These calculated values have been blurred a little, so none is exact

approximate HSE run on wurtzite GaN (P63mc), Ca on Ga's site next to S on N's site finished: pair binding energy for Ca_Ga[0] + S_N[+] ⇌ (Ca_Ga–S_N)[+] (isolated defects minus complex) = 0.32 eV
approximate HSE run on monoclinic hafnia, Lu_Hf–Ba_Hf finished: pair binding energy for EF at the CBM (isolated defects minus complex) = 0.05 eV
approximate HSE run on h-BN (P63/mmc), B on N's site next to Mg on B's site (remark: B_N(+1) may not be converged) finished: pair binding energy for B_N[+] + Mg_B[+] ⇌ (B_N–Mg_B)[2+] (isolated defects minus complex) = 6.46 eV
approximate HSE run on germanium, Li_i–Sn_Ge finished: pair binding energy for EF at midgap (isolated defects minus complex) = -0.09 eV
approximate HSE run on c-indium(III) oxide, Mo_In–C_O (remark: a level of C_O–Mo_In may be missing) finished: pair binding energy for C_O[2+] + Mo_In[+] ⇌ (C_O–Mo_In)[3+] (isolated defects minus complex) = 0.62 eV
approximate HSE run on 4H-silicon carbide, P_C–B_Si (remark: B_Si–P_C(0) can rearrange into a lower defect) finished: pair binding energy for EF at the VBM (isolated defects minus complex) = 1.62 eV
approximate HSE run on monoclinic zirconium dioxide (P21/c), F_i–N_O (remark: N_O–F_i can rearrange into a lower defect; F_i can rearrange into a lower defect) finished: pair binding energy for N_O[-] + F_i[-] ⇌ (N_O–F_i)[2-] (isolated defects minus complex) = -0.41 eV
approximate HSE run on beta-Ga2O3 (C2/m), Ca on Ga's site next to N on O's site finished: pair binding energy for Ca_Ga[-] + N_O[4+] ⇌ (Ca_Ga–N_O)[3+] (isolated defects minus complex) = 1.43 eV
approximate HSE run on silicon, O_i–B_Si finished: pair binding energy for B_Si[-] + O_i[0] ⇌ (B_Si–O_i)[-] (isolated defects minus complex) = 0.14 eV
approximate HSE run on 2H-molybdenum disulphide, V_S–Nb_Mo finished: pair binding energy for EF at midgap (isolated defects minus complex) = -0.48 eV
approximate HSE run on A-lanthana, Zr_La–Y_La (remark: a level of Zr_La(0) may be missing) finished: pair binding energy for neutral defects (isolated defects minus complex) = -0.24 eV
approximate HSE run on cubic yttria, H_i–N_O finished: pair binding energy for N_O[2+] + H_i[+] ⇌ (N_O–H_i)[3+] (isolated defects minus complex) = -0.5 eV
approximate HSE run on aluminum nitride, Sc_Al–Sc_Al finished: pair binding energy for Sc_Al[0] + Sc_Al[0] ⇌ (Sc_Al–Sc_Al)[0] (isolated defects minus complex) = -0.73 eV
approximate HSE run on θ-aluminum oxide (C2/m), H_i–V_Al (remark: v_Al(-3) may not be converged) finished: pair binding energy for EF at midgap (isolated defects minus complex) = 2.94 eV
approximate HSE run on magnesium oxide, Na_Mg–B_Mg (remark: some electrons of B_Mg(-2) may be the host's own) finished: pair binding energy for EF at the CBM (isolated defects minus complex) = -0.12 eV
approximate HSE run on indium phosphide, N_P–Mg_In finished: pair binding energy for neutral defects (isolated defects minus complex) = 0.29 eV